ML-r2SCAN+rVV10 with HSE06 band edges predicts that SrMg(110) on a LaCuO2(01-12) substrate (remark: this method failed a lab check) has an electron barrier of 0.68 eV.
ML-r2SCAN+U predicts that TaVP2O7 (C2, monoclinic) has a shear modulus of 65 GPa.
ML-r2SCAN gives the (10-12) surface of Y3Ti34SnN42 (P63/mmc) an adsorption energy of H by r2SCAN of -1.14 eV.
ML-r2SCAN predicts that Ba3As14 (P21/c) has a mean lattice thermal conductivity with one isotope of each element at 300 K by the Boltzmann equation in r2SCAN of 0.50 W/(m K).